Surrogate-model predictions

{"formula": "cubic SnF3 (100) deposited on cubic TiPtGe (100)", "xc": "ML-predicted r2SCAN+rVV10", "ideal work of separation (W_sep) [J/m²]": 1.13}